Surrogate-model predictions for materials that may not exist (not calculations).

Calculations on GdTaO4(001) contacted by Fe(110) with ML-r2SCAN+rVV10 with HSE06 band edges (remark: this method failed a lab check; 4f levels left out) yield a p-type Schottky barrier height of 4.15 eV.

With ML-r2SCAN+rVV10 with HSE06 band edges, we obtain for BeSiN2(010) contacted by Hf(0001) (remark: this method failed a lab check) a p-type Schottky barrier height of 3.58 eV.

Calculations on ZrGeTe4(010) contacted by TbTe(100) with ML-r2SCAN+rVV10 with HSE06 band edges (remark: this method failed a lab check; 4f levels left out) yield a p-type Schottky barrier height of 0.35 eV.

Calculations on Cmcm SrSn(111) on R-3m KLaO2(10-14) with ML-r2SCAN+rVV10 with HSE06 band edges (remark: this method failed a lab check) yield a p-type Schottky barrier height of 3.09 eV.

With ML-r2SCAN+rVV10 with HSE06 band edges, we obtain for P4/nmm TaMoN(001) on Fm-3m BaO(100) (remark: this method failed a lab check) a p-type Schottky barrier height of 3.18 eV.

Calculations on Fm-3m Rh(100) on R-3c TeO3(01-12) with ML-r2SCAN+rVV10 with HSE06 band edges (remark: this method failed a lab check) yield a p-type Schottky barrier height of 3.14 eV.

Calculations on AgCu2PS4(010) contacted by CuAu3(100) with ML-r2SCAN+rVV10 with HSE06 band edges (remark: this method failed a lab check) yield a p-type Schottky barrier height of 1.01 eV.

With ML-r2SCAN+rVV10 with HSE06 band edges, we obtain for polar orthorhombic ZrO2(100) contacted by Fe(110) (remark: this method failed a lab check) a p-type Schottky barrier height of 4.18 eV.

Calculations on Ba2ZrS4(001) contacted by Ta2C(10-10), fit 2 with ML-r2SCAN+rVV10 with HSE06 band edges (remark: this method failed a lab check) yield a p-type Schottky barrier height of 2.30 eV.

Calculations on KI(100) contacted by NiSi2(110) with ML-r2SCAN+rVV10 with HSE06 band edges (remark: this method failed a lab check) yield a p-type Schottky barrier height of 1.90 eV.

Calculations on hexagonal ZnS(10-10) contacted by Ni3Se2(10-11) with ML-r2SCAN+rVV10 with HSE06 band edges (remark: this method failed a lab check) yield a p-type Schottky barrier height of 1.71 eV.

With ML-r2SCAN+rVV10 with HSE06 band edges, we obtain for MgTiO3(0001) contacted by Sc5Si3(10-10) (remark: this method failed a lab check) a p-type Schottky barrier height of 4.75 eV.

Calculations on OsAs2(101) contacted by TaSb2(001) with ML-r2SCAN+rVV10 with HSE06 band edges (remark: this method failed a lab check) yield a p-type Schottky barrier height of 0.48 eV.

With ML-r2SCAN+rVV10 with HSE06 band edges, we obtain for SrTiO3(100) contacted by Mo(100) (remark: this method failed a lab check) a p-type Schottky barrier height of 3.00 eV.

Calculations on CaWO4(112) contacted by Mn2Au(110) with ML-r2SCAN+rVV10 with HSE06 band edges (remark: this method failed a lab check) yield a p-type Schottky barrier height of 4.51 eV.

Calculations on Fm-3m Pt(111) on R-3 CaPdF6(01-12) with ML-r2SCAN+rVV10 with HSE06 band edges (remark: this method failed a lab check) yield a p-type Schottky barrier height of 3.71 eV.